Surrogate-model predictions

| crystal | space group | case | method | remark | result |
|---|---|---|---|---|---|
| polar orthorhombic HfO2 | - | single Te atom replacing O next to Sr substituting for Hf | estimated HSE06 | shallow levels aren't counted | energy of the +4/+2 transition above the valence band top 1.51 eV |
| Hf0.5Zr0.5O2 in hafnia's polar orthorhombic form, with Hf and Zr in alternate (001) planes | - | Ti on Hf's site next to interstitial Fe | ML-predicted HSE06 | shallow levels aren't counted | transition level for 0/-1 relative to the VBM 3.99 eV |
| C | Fd-3m | Ga_C-P_C pair | ML-predicted HSE06 | shallow levels aren't counted | (+1/0) level measured from the valence band maximum 0.59 eV |
| 3C-carborundum | F-43m | substitutional As impurity at the C site neighboring interstitial vanadium | ML-predicted HSE06 | shallow levels aren't counted | transition level above valence band (+1/0) 2.16 eV |